Predictions of a model fitted to DFT for materials that may not exist:

ML-r2SCAN with HSE06 band edges run on VRuAs (F-43m, no. 216), Al replacing As (Al_As) (remark: further charges may be stable) finished: transition level above valence band (0/-1) = 0.08 eV
ML-r2SCAN with HSE06 band edges run on In3Ge3WN7 (P21), Ga on Ge's site (remark: further charges may be stable) finished: transition level above valence band (0/-1) = 0.17 eV
ML-DFT-HSE06 run on TeO2 (P4_12_12, no. 92), Sb replacing Te (Sb_Te) (remark: further charges may be stable) finished: transition level above valence band (0/-1) = 1.08 eV
ML-DFT-HSE06 run on TlPt2Se3 (P-3m1, no. 164), Tl vacancy (V_Tl) (remark: further charges may be stable) finished: transition level above valence band (0/-1) = 0.00 eV
ML-DFT-HSE06 run on Y4Hg2Se3S5 (R-3, no. 148), S antisite on the Hg site (S_Hg) (remark: further charges may be stable) finished: transition level above valence band (0/-1) = 1.37 eV
ML-r2SCAN+rVV10 with HSE06 band edges run on WS2 (P6_3/mmc, no. 194), Cl replacing S (Cl_S) (remark: further charges may be stable) finished: transition level above valence band (0/-1) = 1.52 eV
ML-r2SCAN+rVV10 with HSE06 band edges run on InSiTe (R-3m, no. 166), P replacing Te (P_Te) (remark: further charges may be stable) finished: transition level above valence band (0/-1) = 0.02 eV
ML-DFT-HSE06 run on BaSrHgAs2 (Cmc2_1, no. 36), Hg vacancy (V_Hg) (remark: further charges may be stable) finished: transition level above valence band (0/-1) = 0.06 eV
ML-DD-RSH-CAM run on Mg2SiO4 (Cmc2_1, no. 36), Li replacing Mg (Li_Mg) (remark: further charges may be stable) finished: transition level above valence band (0/-1) = 2.13 eV
ML-DFT-HSE06 run on Pb2O3 (R-3, no. 148), O vacancy (V_O) (remark: further charges may be stable) finished: transition level above valence band (0/-1) = 1.87 eV
ML-r2SCAN with HSE06 band edges run on Ca7GeB2N8 (P2_1/c, no. 14), Ge antisite on the N site (Ge_N) (remark: further charges may be stable) finished: transition level above valence band (0/-1) = 1.59 eV
ML-r2SCAN with HSE06 band edges run on ZnP2 (P21/c), O on P's site (remark: further charges may be stable) finished: transition level above valence band (0/-1) = 0.90 eV
ML-r2SCAN with HSE06 band edges run on Y3InO6 (R-3, no. 148), N replacing O (N_O) (remark: further charges may be stable) finished: transition level above valence band (0/-1) = 2.28 eV
ML-r2SCAN+rVV10 with HSE06 band edges run on Cu2CdGeTe2Se2 (Fmm2, no. 42), Cu vacancy (V_Cu) (remark: further charges may be stable) finished: transition level above valence band (0/-1) = 0.03 eV
ML-DFT-HSE06 run on AgLuO2 (P1, no. 1), Ag vacancy (V_Ag) (remark: further charges may be stable) finished: transition level above valence band (0/-1) = 0.28 eV
ML-DD-RSH-CAM run on Zn2TeS (P3m1, no. 156), Te antisite on the Zn site (Te_Zn) (remark: further charges may be stable) finished: transition level above valence band (0/-1) = 1.15 eV
ML-DD-RSH-CAM run on AsSiS3 (C2/m, no. 12), S vacancy (V_S) (remark: further charges may be stable) finished: transition level above valence band (0/-1) = 1.93 eV
ML-DD-RSH-CAM run on CeMo2SbO9 (C2/c, no. 15), O vacancy (V_O) (remark: further charges may be stable) finished: transition level above valence band (0/-1) = 3.47 eV
ML-r2SCAN with HSE06 band edges run on AgCdAsO4 (Pnma, no. 62), O vacancy (V_O) (remark: further charges may be stable) finished: transition level above valence band (0/-1) = 2.43 eV
ML-DD-RSH-CAM run on MgSb2O4 (P42/mbc), Cr on Mg's site (remark: further charges may be stable) finished: transition level above valence band (0/-1) = 4.11 eV
ML-r2SCAN with HSE06 band edges run on MnFe2O4 (R-3, no. 148), Mn antisite on the Fe site (Mn_Fe) (remark: further charges may be stable) finished: transition level above valence band (0/-1) = 2.29 eV
ML-r2SCAN with HSE06 band edges run on Cu2HgSiSe3S (Cm, no. 8), N replacing Se (N_Se) (remark: further charges may be stable) finished: transition level above valence band (0/-1) = 0.12 eV
ML-DD-RSH-CAM run on KCu2NbSe4 (Ama2, no. 40), Mg replacing Cu (Mg_Cu) (remark: further charges may be stable) finished: transition level above valence band (0/-1) = 2.53 eV
ML-r2SCAN with HSE06 band edges run on Ag2Ga2TeS3 (C2, no. 5), Ga vacancy (V_Ga) (remark: further charges may be stable) finished: transition level above valence band (0/-1) = 0.72 eV
ML-DD-RSH-CAM run on CdGaOAs (Pca21), As on O's site (remark: further charges may be stable) finished: transition level above valence band (0/-1) = 0.61 eV
ML-DD-RSH-CAM run on Ga2Al2SeS3 (C2, no. 5), Se vacancy (V_Se) (remark: further charges may be stable) finished: transition level above valence band (0/-1) = 2.25 eV
ML-r2SCAN with HSE06 band edges run on WN2 (Fd-3m), V on W's site (remark: further charges may be stable) finished: transition level above valence band (0/-1) = 0.45 eV
ML-r2SCAN with HSE06 band edges run on TiSiO4 (F-43m, no. 216), Cu replacing Ti (Cu_Ti) (remark: further charges may be stable) finished: transition level above valence band (0/-1) = 2.66 eV
ML-DD-RSH-CAM run on Ca10LaTa2N11 (Imm2, no. 44), S replacing N (S_N) (remark: further charges may be stable) finished: transition level above valence band (0/-1) = 3.04 eV
ML-DD-RSH-CAM run on Al2O3 (Pbcn), Mg on Al's site (remark: further charges may be stable) finished: transition level above valence band (0/-1) = 2.28 eV
ML-r2SCAN with HSE06 band edges run on SbAsPRhS6 (Pnma), P vacancy (remark: further charges may be stable) finished: transition level above valence band (0/-1) = 0.93 eV
ML-DFT-HSE06 run on CaHf(AsO4)2 (C2/m, no. 12), Al replacing Hf (Al_Hf) (remark: further charges may be stable) finished: transition level above valence band (0/-1) = 0.99 eV